None of the values below was calculated or measured; each is a machine-learned estimate of what the named method would yield. Some random noise has been added.

As for the Hf_i-Ag_Ge complex in zinc blende Si0.5Ge0.5 (No. 216, an ordered alloy), the binding energy (positive if they attract) (between neutral defects) with ML-estimated DFT-HSE06 comes out at 2.33 eV.
The ML-estimated DFT-HSE06 functional places the pairing energy for neutral defects (positive means attraction) for the nitrogen-nitrogen pair ($\mathrm{N_{i}}$–$\mathrm{N_{Si}}$) in diamond cubic Si at 2.3 eV.
We consider a dopant-vacancy complex of composition Al2Mg2V in diamond cubic Si (remark: all defects neutral), for which the ML-estimated DFT-HSE06 overall binding energy is 5.6 eV.
According to ML-estimated DFT-HSE06, the E$_{bind}$ (neutral pair from neutral constituents, > 0 is attractive) for Ta on Si's site next to interstitial vanadium in zinc-blende SiGe (F-43m, an ordered alloy) equals about 2.39 eV.
For an interstitial Mo atom attached to a dopant-vacancy complex of composition As3V in diamond cubic elemental silicon (remark: all defects neutral), the interstitial trapping energy expected from ML-estimated DFT-HSE06 is 1.8 eV.
For the defect in diamond cubic Si (Fd-3m) made by adding an interstitial Zn atom to a complex of one vacancy and one Zn on adjoining lattice sites, the ML-estimated DFT-HSE06 interstitial trapping energy (energy before capture minus energy after, neutral charge states throughout) is 4.48 eV.
